Neural-network predictions (not calculations).

[ML-r2SCAN+U] Zn₃V(SO₄)₄ (space group Pm): enthalpy of formation = -1.7 eV per atom
[ML-r2SCAN] YScAl2O6 (space group Pmc21): enthalpy of formation = -3.6 eV per atom
[ML-r2SCAN+rVV10] TiNb₂₄VTe₃₂ (space group Cm): enthalpy of formation = -0.5 eV per atom
[ML-r2SCAN] SrIrNiGa (space group F4̄3m): enthalpy of formation = -0.2 eV per atom
[ML-r2SCAN+U] NpWO₄(ONa)₂ (space group P1̄): enthalpy of formation = -2.6 eV per atom
[ML-r2SCAN] La₂MnIr₃P₄ (space group P3): enthalpy of formation = -1.1 eV per atom
[ML-r2SCAN] NiAsF (space group P2/m): enthalpy of formation = -1.0 eV per atom
[ML-r2SCAN] CuAu5Si (space group P4/mmm): enthalpy of formation = 0.0 eV per atom
[ML-r2SCAN] Ac₂GeO₅ (space group Pnma): enthalpy of formation = -3.1 eV per atom
[ML-r2SCAN] RaTa₂O₆ (space group Pbam): enthalpy of formation = -3.3 eV per atom
[ML-r2SCAN] BaMg₂Pd₂Sn₂ (space group R3): enthalpy of formation = -0.6 eV per atom
[ML-r2SCAN] Ni₂Be (space group I4/mmm): enthalpy of formation = -0.3 eV per atom
[ML-r2SCAN] YAu₄Ga (space group Cmmm): enthalpy of formation = -0.5 eV per atom
[ML-r2SCAN] Y₆Ag₅Ge (space group Cmmm): enthalpy of formation = -0.4 eV per atom
[ML-r2SCAN] Zr2WC4Sb (space group R-3m): enthalpy of formation = -0.3 eV per atom
[ML-r2SCAN+U] K2MnRhO6 (space group P21/m): enthalpy of formation = -1.5 eV per atom